Surrogate-model predictions

According to ML-predicted r²SCAN+rVV10, ZnSb2O6(100)/ScPtSb(110) has a work of separation of 2.74 J/m².
At the ML-predicted r²SCAN+rVV10 level, Ir(111)/YNiSb(110) (remark: this method failed a lab check: work of separation) shows a work of separation of 3.35 J/m².
At the ML-predicted r²SCAN+rVV10 level, PdGa(100)/Rh(100) shows a work of separation of 3.68 J/m².
At the ML-predicted r²SCAN+rVV10 level, ScRh3(100)/Ag3Sn(100) shows a work of separation of 3.36 J/m².
At the ML-predicted r²SCAN+rVV10 level, P63/mmc Dy(10-10) on I4/mmm Ba2HfS4(001) (remark: this method failed a lab check: work of separation) shows a work of separation of 1.15 J/m².
At the ML-predicted r²SCAN+rVV10 level, V5Si3(100)/YNiBi(110) (remark: this method failed a lab check: work of separation) shows a work of separation of 2.7 J/m².
At the ML-predicted r²SCAN+rVV10 level, AgInTe2(001)/SnO2(110) shows a work of separation of 1.13 J/m².
According to ML-predicted r²SCAN+rVV10, HoRh(110)/MoP(10-11) has a work of separation of 3.28 J/m².
At the ML-predicted r²SCAN+rVV10 level, Ni3Se2(01-12)/Pb(110) shows a work of separation of 1.21 J/m².
At the ML-predicted r²SCAN+rVV10 level, Al(110)/Er2O2Se(0001) (remark: this method failed a lab check: work of separation) shows a work of separation of 1.33 J/m².
At the ML-predicted r²SCAN+rVV10 level, SnO2-terminated BaSnO3(001) with a La(001) overlayer (remark: this method failed a lab check: a work of adhesion's change between two substrates) shows a work of separation of 2.74 J/m².
According to ML-predicted r²SCAN+rVV10, SrO(100)/CaPtO3(110) has a work of separation of 1.13 J/m².
At the ML-predicted r²SCAN+rVV10 level, ZrSe2(0001)/Nb2O5(001) shows a work of separation of 0.21 J/m².
At the ML-predicted r²SCAN+rVV10 level, P213 RhSi(110) on F-43m ThNiSn(110) (remark: this method failed a lab check: work of separation) shows a work of separation of 3.08 J/m².
At the ML-predicted r²SCAN+rVV10 level, LaNi2(100)/ZrSiS(001) shows a work of separation of 1.84 J/m².
According to ML-predicted r²SCAN+rVV10, P3112 V6C5(0001) on Im-3m Cs(111) has a work of separation of 1 J/m².
At the ML-predicted r²SCAN+rVV10 level, P6/mmm ScB2(11-20) on P63/mmc Ti(10-11) shows a work of separation of 4.48 J/m².
According to ML-predicted r²SCAN+rVV10, R-3m Bi2GeTe4(0001) on R-3m RbNdS2(0001) has a work of separation of 0.28 J/m².
At the ML-predicted r²SCAN+rVV10 level, Im-3m Fe(110) on Fm-3m SrF2(111) (remark: this method failed a lab check: work of separation) shows a work of separation of 0.54 J/m².
According to ML-predicted r²SCAN+rVV10, YAg(110)/Nd2O2Se(0001) (remark: this method failed a lab check: work of separation) has a work of separation of 1.45 J/m².
According to ML-predicted r²SCAN+rVV10, I-42d CaGeN2(001) on P21/c Pb2O3(10-1) has a work of separation of 1.58 J/m².
According to ML-predicted r²SCAN+rVV10, SnTe(110)/cubic ZrO2(110) has a work of separation of 0.74 J/m².
According to ML-predicted r²SCAN+rVV10, ScF3(100)/InGaAs2(100) [zincblende (110)] has a work of separation of 0.6 J/m².
At the ML-predicted r²SCAN+rVV10 level, Pr2O2Se(01-11)/LaAsTe(001) shows a work of separation of 1.03 J/m².
At the ML-predicted r²SCAN+rVV10 level, R-3m PtCoO2(0001) on F-43m ZnSe(100) (remark: this method failed a lab check: work of separation) shows a work of separation of 2.91 J/m².
At the ML-predicted r²SCAN+rVV10 level, NbAu2(10-10)/Cs(100) shows a work of separation of 1.41 J/m².
At the ML-predicted r²SCAN+rVV10 level, W2B(001)/BaMgF4(010) (remark: this method failed a lab check: work of separation) shows a work of separation of 0.64 J/m².
According to ML-predicted r²SCAN+rVV10, WC(11-20)/BiGaO3(100) (remark: this method failed a lab check: work of separation) has a work of separation of 2.74 J/m².
At the ML-predicted r²SCAN+rVV10 level, MnPd(110)/Lu(0001) shows a work of separation of 3.35 J/m².
At the ML-predicted r²SCAN+rVV10 level, Pm-3n Mo3Si(110) on I41md NbP(001) shows a work of separation of 4.59 J/m².
According to ML-predicted r²SCAN+rVV10, HoTe(100)/CaO(100) (remark: this method failed a lab check: work of separation) has a work of separation of 0.48 J/m².
According to ML-predicted r²SCAN+rVV10, TiTe2(0001)/Ca2SnO4(010) (remark: this method failed a lab check: work of separation) has a work of separation of 0.46 J/m².